{"compound": "monoclinic SrCaCoN2 (0 1 0)", "space_group": "#12", "method": "ML-DFT (r2SCAN)", "ionization potential [eV]": 2.52}
{"compound": "tetragonal Ba7Hf4O15 (1 0 3)", "space_group": "#139", "method": "ML-r²SCAN+rVV10", "ionization potential [eV]": 3.81}
{"compound": "monoclinic Cr2Zr5O13 (0 1 1)", "space_group": "#10", "method": "ML-DFT (r2SCAN)", "ionization potential [eV]": 5.61}
{"compound": "tetragonal Na2SrP4O12 (1 1 2)", "space_group": "#125", "method": "ML-r²SCAN+rVV10", "ionization potential [eV]": 6.72}
{"compound": "rhombohedral calcium pernitride (10-17)", "space_group": "#166", "method": "ML-DFT (r2SCAN)", "ionization potential [eV]": 2.79}
{"compound": "orthorhombic GeTeS (1 0 1)", "space_group": "#24", "method": "ML-DFT (r2SCAN)", "ionization potential [eV]": 5.54}
{"compound": "orthorhombic SrZrSeS2 (0 0 1)", "space_group": "#62", "method": "ML-DFT (r2SCAN)", "ionization potential [eV]": 5.90}
{"compound": "monoclinic TiWO5 (1 0 -2)", "space_group": "#14", "method": "ML-DFT (r2SCAN)", "ionization potential [eV]": 8.34}
{"compound": "AlGaP2", "space_group": "Pmc21", "system": "(110) surface", "method": "ML-r²SCAN+rVV10", "ionization potential [eV]": 5.80}
{"compound": "hexagonal CaCrSb (10-10)", "space_group": "#189", "method": "ML-r²SCAN+rVV10", "ionization potential [eV]": 3.27}
{"compound": "Ca2ReO4(AsO4)", "space_group": "I-4", "system": "(101) surface", "method": "ML-DFT (r2SCAN)", "ionization potential [eV]": 6.45}
{"compound": "orthorhombic Mg3WN4 (0 1 0)", "space_group": "#31", "method": "ML-DFT (r2SCAN)", "ionization potential [eV]": 4.98}
{"compound": "monoclinic SrP2TeO8 (1 1 -1)", "space_group": "#3", "method": "ML-DFT (r2SCAN)", "ionization potential [eV]": 7.10}
{"compound": "tetragonal Sr6InSb4I3 (0 0 1)", "space_group": "#119", "method": "ML-r²SCAN+rVV10", "ionization potential [eV]": 3.89}
{"compound": "Cs2PbN2", "space_group": "P42/mbc", "system": "(001) surface", "method": "ML-DFT (r2SCAN)", "ionization potential [eV]": 2.02}
{"compound": "Sc2TcO5", "space_group": "C2/c", "system": "(11-2) surface", "method": "ML-DFT (r2SCAN)", "ionization potential [eV]": 5.13}
{"compound": "trigonal CaZnTeS (11-20)", "space_group": "#156", "method": "ML-DFT (r2SCAN)", "ionization potential [eV]": 4.99}
{"compound": "orthorhombic Mn3FeS4 (0 0 1)", "space_group": "#31", "method": "ML-r²SCAN+rVV10", "ionization potential [eV]": 5.37}
{"compound": "SnTe", "space_group": "P21/m", "system": "(100) surface", "method": "ML-DFT (r2SCAN)", "ionization potential [eV]": 4.29}
{"compound": "triclinic ScCrGa2O6 (1 1 -1)", "space_group": "#1", "method": "ML-DFT (r2SCAN)", "ionization potential [eV]": 5.51}
{"compound": "Ca9Ta8Te5Se8", "space_group": "Cc", "system": "(010) surface", "method": "ML-r²SCAN+rVV10", "ionization potential [eV]": 3.50}
{"compound": "trigonal MgZnAg4Ge2S8 (10-11)", "space_group": "#152", "method": "ML-r²SCAN+rVV10", "ionization potential [eV]": 5.70}
{"compound": "rhombohedral CsPd2O3 (01-18)", "space_group": "#166", "method": "ML-DFT (r2SCAN)", "ionization potential [eV]": 3.46}
{"compound": "monoclinic Ce6Mn4B4Br2O19 (0 1 0)", "space_group": "#14", "method": "ML-r²SCAN+rVV10", "ionization potential [eV]": 3.41}